amorphous Ta51Si25Zn16Y8 oxide by ML-DFT (r2SCAN) (remark: a learned potential made the glass) → zero-frequency dielectric constant 13